Estimated by a model fitted to DFT

At the surrogate r2SCAN+rVV10 level, ZrH2 (101) [I4/mmm] grown on HfH2 (101) [I4/mmm] shows a W_sep of 2.99 J/m².
According to surrogate r2SCAN+rVV10, Cu2SiSe3 (010) [Cc] grown on CaCO3 (10-14) [R-3c] has a W_sep of 0.49 J/m².
According to surrogate r2SCAN+rVV10, LaSn3 (100) [Pm-3m] grown on ZrIr3 (100) [Pm-3m] has a W_sep of 3.89 J/m².
At the surrogate r2SCAN+rVV10 level, InSb (110) [F-43m] grown on DyNiSb (110) [F-43m] shows a W_sep of 1.56 J/m².
At the surrogate r2SCAN+rVV10 level, NbIr3 (100) [Pm-3m] grown on PtP2 (100) [Pa-3] (remark: this method failed a lab check: work of separation) shows a W_sep of 4.53 J/m².
According to surrogate r2SCAN+rVV10, GeAsSe (001) [Pnna] grown on BaSiF6 (10-10) [R-3m] has a W_sep of 0.18 J/m².
At the surrogate r2SCAN+rVV10 level, the interface between Ba (110) and LiYF4 (112) (remark: this method failed a lab check: a work of adhesion's change between two substrates) shows a W_sep of 0.48 J/m².
According to surrogate r2SCAN+rVV10, Cr3C2 (001) [Pnma] grown on CuS (0001) [P63/mmc] has a W_sep of 3.66 J/m².